Approximate values from a learned model (not simulated directly):

We ran ML-r²SCAN+rVV10 on R-3m LiPb(01-12) on P63/mmc K3As(10-10) (remark: this method failed a lab check) and found that its work of separation per unit area is 0.57 J/m².

We ran ML-DFT (r2SCAN) on HfOs in contact with SiGe(110) and found that its areal energy density of the interface is 1.00 J/m².

We ran ML-hybrid DFT (HSE06) on potassium lithium beryllium fluoride (K2LiBe2F7) [P-421m] and found that its predicted VBM–CBM gap is 9.71 eV.

We ran ML-DFT (r2SCAN) on the (411) surface plane of Nb-Rh compound Nb8Rh [I4/mmm] and found that its vacuum work function is 3.86 eV.

When Eu3Ge3Pd12Te [P-3m1] is calculated with ML-DFT (r2SCAN), the plasma frequency is 2.50 eV.

When a dilute Si solute in Sr [Fm-3m] is calculated with ML-DFT (r2SCAN), the impurity solution energy relative to its pure element is -0.21 eV.

When the LaxBi1−xScO3 (x = 0.5)/LaLuO3 heterojunction (substrate: LaLuO3(001)) is calculated with an ML model of a dielectric-dependent hybrid+SOC (remark: this method failed a lab check), the ΔEc (second layer relative to the first layer) is 2.59 eV.

We ran ML-hybrid DFT (HSE06) on Te on Se's site in In2TeSe2 [C2/m] (remark: further charges may be stable) and found that its (0/1-) level relative to the valence band maximum is 1.46 eV.

We ran ML-r²SCAN+rVV10 with HSE06 band edges on RbLuO2(0001) grown on Sr3SiO5(100) and found that its ΔEv (film relative to the substrate) is 0.47 eV.

We ran ML-r²SCAN+rVV10 on Ir(111) on TaN-ended Ta2N(11−21) (remark: this method failed a lab check) and found that its interface separation energy is 5.25 J/m².

We ran ML-DFT (r2SCAN) on OsSi on amorphous HfO2 with 4.5 O/nm² between them (remark: a learned potential made the glass; this method failed a lab check) and found that its effective workfunction Φ_eff is 4.43 eV.

We ran ML-DFT (r2SCAN) on MgEr on AlGaSb2(110) and found that its areal energy density of the interface is -0.92 J/m².

We ran ML-DFT (r2SCAN) on amorphous Ge28Sb33Se39 (remark: a learned potential made the glass) and found that its static dielectric constant ε0 is 26.6.

When potassium lithium zinc sulfide (K2Li2Zn5S7) [F-43m] is calculated with ML-hybrid DFT (HSE06), the predicted VBM–CBM gap is 3.22 eV.

We ran ML-r²SCAN+rVV10 on amorphous 73.9HfO2·21.2Ga2O3·4.8SnO2 (remark: a learned potential made the glass) and found that its mass density ρm is 8.04 g/cm³.

We ran ML-DFT (r2SCAN) on bismuth gallium oxide (BiGaO3) [R-3c] and found that its effective mass of a hole (m*h) is 1.56 mₑ.